Crystal & Space group & Case & Method & Result \\
\hline
Th2CBr2(0001) slab & #166 & - & ML-r²SCAN+rVV10 & surface energy 0.12 J m-2 \\
SrTa2Si4O14(001) slab & #4 & - & ML-r²SCAN+rVV10 & ionization potential 6.91 eV \\
P63/mmc SrAgP(10-10)/Immm RbO(011) interface, lattice match 2 & - & - & ML-r²SCAN+rVV10 with HSE06 band edges & band offset VBM(SrAgP) − VBM(RbO) 1.08 eV \\
Ir2CrGa & P4/mmm & - & ML-r2SCAN & predicted bandgap energy 0.00 eV \\
HfTaV4(111) slab & #225 & - & ML-r2SCAN & electron work function 3.61 eV \\
La2TeS2 & #62 & temperature: 300 & ML-r2SCAN & average lattice thermal conductivity κL at 300 K without isotope scattering (Boltzmann transport equation, r2SCAN) 2.04 W m⁻¹ K⁻¹ \\
C15H14N4O4 & #2 & - & ML-HSE06 & predicted bandgap energy 2.86 eV \\
Nb6MnSn & Pm-3 & (100) surface & ML-r2SCAN & surface energy 2.19 J m-2 \\